Learned estimates of DFT results (not first-principles results)

ML-r2SCAN+U shifted to the HSE06 gap run on RbCrP2O7 in P21/c finished: refractive index at a wavelength of 589 nm = 1.7
ML-r2SCAN shifted to the HSE06 gap + spin-orbit coupling run on GdTeCl in P4/nmm finished: refractive index at a wavelength of 589 nm = 3.2